Estimates for ideal, clean interfaces

Q: What does ML-predicted r2SCAN+rVV10 give for a Mo3Si(100) [Pm-3n]/Fe2O3(10-11) [R-3c] stack (remark: this method failed a lab check: work of separation)?
A: The work of separation is 3.15 J/m².

Task: estimate the ML-predicted r2SCAN+rVV10 result for a TiRu(110) [Pm-3m]/RbTbSe2(10-14) [R-3m] stack (remark: this method failed a lab check: work of separation).
Answer: work of separation 1.49 J/m²

Task: estimate the ML-predicted r2SCAN+rVV10 result for an AuSn(0001) [P63/mmc]/BaGeO3(001) [P212121] stack (remark: this method failed a lab check: work of separation).
Answer: work of separation 0.46 J/m²

Task: estimate the ML-predicted r2SCAN+rVV10 result for an Os(0001) [P63/mmc]/CaTi2O4(001) [Cmcm] stack.
Answer: work of separation 2.76 J/m²

Task: estimate the ML-predicted r2SCAN+rVV10 result for a MnIr(101) [P4/mmm]/Ta3B2(111) [P4/mbm] stack.
Answer: work of separation 4.64 J/m²

Task: estimate the ML-predicted r2SCAN+rVV10 result for I4/mmm Pt2Si(100) on P4mm BaTiO3(100) (remark: this method failed a lab check: work of separation).
Answer: work of separation 1.31 J/m²

Task: estimate the ML-predicted r2SCAN+rVV10 result for a MgF2(110) [P42/mnm]/MgCO3(10-14) [R-3c] stack.
Answer: work of separation 0.52 J/m²

Q: What does ML-predicted r2SCAN+rVV10 give for a KBr(100) [Fm-3m]/Y2SiO5(10-1) [C2/c] stack?
A: The work of separation is 0.75 J/m².

Task: estimate the ML-predicted r2SCAN+rVV10 result for an Yb(111) [Fm-3m]/NiTiO3(0001) [R-3] stack (remark: this method failed a lab check: work of separation).
Answer: work of separation 2.61 J/m²

Q: What does ML-predicted r2SCAN+rVV10 give for R3m NiS(02-21) on F-43m GaP(110) (remark: this method failed a lab check: work of separation)?
A: The work of separation is 1.03 J/m².

Q: What does ML-predicted r2SCAN+rVV10 give for P4/mbm YB4(001) on Pm-3m LaSn3(100)?
A: The work of separation is 3.18 J/m².

Task: estimate the ML-predicted r2SCAN+rVV10 result for a LaPt2(110) [Fd-3m]/NdAlO3(11-20) [R-3c] stack (remark: this method failed a lab check: work of separation).
Answer: work of separation 1.85 J/m²

Q: What does ML-predicted r2SCAN+rVV10 give for a MoO2(001) [P42/mnm]/NbIr(100) [P4/mmm] stack?
A: The work of separation is 3.65 J/m².

Task: estimate the ML-predicted r2SCAN+rVV10 result for a LaBi(100) [Fm-3m]/CdTe(110) [F-43m] stack (remark: this method failed a lab check: work of separation).
Answer: work of separation 0.51 J/m²

Task: estimate the ML-predicted r2SCAN+rVV10 result for a MgTa2O6(100) [P42/mnm]/TiO2(100) [P42/mnm] stack.
Answer: work of separation 2.69 J/m²

Task: estimate the ML-predicted r2SCAN+rVV10 result for P4/nmm LaCuOS(102) on F-43m ZnSe(100).
Answer: work of separation 0.87 J/m²

Q: What does ML-predicted r2SCAN+rVV10 give for a TaNi2(110) [I4/mmm]/Co2MnGa(110) [Fm-3m] stack?
A: The work of separation is 4.65 J/m².

Task: estimate the ML-predicted r2SCAN+rVV10 result for Cmcm NbB(010) on P6/mmm TaB2(0001).
Answer: work of separation 5.14 J/m²

Q: What does ML-predicted r2SCAN+rVV10 give for a Ga(010) coating on SrMoO4(112) (remark: this method failed a lab check: a work of adhesion's change between two substrates)?
A: The work of separation is 0.66 J/m².

Q: What does ML-predicted r2SCAN+rVV10 give for Ibam SiS2(110) on P4/nmm WO3(001)?
A: The work of separation is 0.19 J/m².

Q: What does ML-predicted r2SCAN+rVV10 give for a Cu3Au(111) [Pm-3m]/HgCdTe2(100) [P-4m2] [zincblende (110)] stack (remark: this method failed a lab check: work of separation)?
A: The work of separation is 1.17 J/m².

Task: estimate the ML-predicted r2SCAN+rVV10 result for a Ni(001) coating on Ti-terminated CaTiO3(010) (remark: this method failed a lab check: a work of adhesion's change between two substrates).
Answer: work of separation 1.79 J/m²

Q: What does ML-predicted r2SCAN+rVV10 give for a Hf3Te2(001) [I4/mmm]/CaTiO3(001) [Pnma] stack (remark: this method failed a lab check: work of separation)?
A: The work of separation is 0.37 J/m².

Q: What does ML-predicted r2SCAN+rVV10 give for Pm-3m RuAl(100) on R-3c Ni3C(11-23)?
A: The work of separation is 4.77 J/m².

Q: What does ML-predicted r2SCAN+rVV10 give for a LaZn5(0001) [P6/mmm]/FeP2(001) [Pnnm] stack (remark: this method failed a lab check: work of separation)?
A: The work of separation is 3.02 J/m².

Q: What does ML-predicted r2SCAN+rVV10 give for a Pt2Ge(11-21) [P-62m]/TaP(101) [I41md] stack?
A: The work of separation is 3.19 J/m².

Q: What does ML-predicted r2SCAN+rVV10 give for a ThNi2(10-10) [P6/mmm]/SrS2(100) [I4/mcm] stack (remark: this method failed a lab check: work of separation)?
A: The work of separation is 3.06 J/m².

Q: What does ML-predicted r2SCAN+rVV10 give for a KLaTe2(0001) [R-3m]/YCuS2(100) [Pnma] stack?
A: The work of separation is 0.27 J/m².

Q: What does ML-predicted r2SCAN+rVV10 give for a Co(0001) coating on LiYF4(101) (remark: this method failed a lab check: a work of adhesion's change between two substrates)?
A: The work of separation is 0.48 J/m².

Q: What does ML-predicted r2SCAN+rVV10 give for a GeO2(100) [P42/mnm]/BaTiO3(100) [Amm2] stack?
A: The work of separation is 1.03 J/m².

Task: estimate the ML-predicted r2SCAN+rVV10 result for a Ru2B3(10-10) [P63/mmc]/MoP(10-11) [P-6m2] stack.
Answer: work of separation 4.38 J/m²

Q: What does ML-predicted r2SCAN+rVV10 give for a K3AuO(110) [Pm-3m]/ZrO2(110) [Fm-3m] stack?
A: The work of separation is 1.36 J/m².